Machine-learning estimates, not calculations

Compound	System	Theory	Remark	Result
bulk 2H-WS2	complex of Re replacing a W atom and a missing S atom	estimated HSE06	shallow levels aren't counted	0/-1 ionization level above the VBM 1.04 eV
bixbyite In2O3	substitutional molybdenum on the indium sublattice paired with a hydrogen atom at an interstitial site	ML-estimated HSE06	shallow levels aren't counted	+3/+2 charge-state transition energy above the VBM 1.98 eV